ML-r2SCAN shifted to the HSE06 gap gives KGaCO3 [C2/m] a static index of refraction (electronic only) of 1.7. ML-r2SCAN+rVV10 shifted to the HSE06 gap gives C14H16N2O2La4 [P-1] a static index of refraction (electronic only) of 1.9. ML-r2SCAN+U shifted to the HSE06 gap gives FeAmSeO6 [P-31c] a static index of refraction (electronic only) of 2.1. ML-r2SCAN+U shifted to the HSE06 gap predicts that Al3Ca5ClO12 [P6_3] has a static index of refraction (electronic only) of 1.7. ML-r2SCAN+rVV10 shifted to the HSE06 gap gives HgZnSn2P4 [I-42m] a static index of refraction (electronic only) of 3.4. ML-r2SCAN+U shifted to the HSE06 gap gives Co3Cs5F14 [P2_1/c] a static index of refraction (electronic only) of 1.53. ML-r2SCAN shifted to the HSE06 gap gives BLi5O4 [Pbca] a static index of refraction (electronic only) of 1.58. ML-r2SCAN shifted to the HSE06 gap predicts that B6CaO12Sr2 [P-1] has a static index of refraction (electronic only) of 1.6. ML-r2SCAN shifted to the HSE06 gap gives FeO6Ta2 [C2/m] a static index of refraction (electronic only) of 2.1. ML-r2SCAN+rVV10 shifted to the HSE06 gap gives Cl6FrSb [C2/c] a static index of refraction (electronic only) of 1.8. ML-r2SCAN shifted to the HSE06 gap gives As2BaBe2O8 [P-3m1] a static index of refraction (electronic only) of 1.7. ML-r2SCAN+rVV10 shifted to the HSE06 gap predicts that BrCsH [Fmmm] has a static index of refraction (electronic only) of 1.6.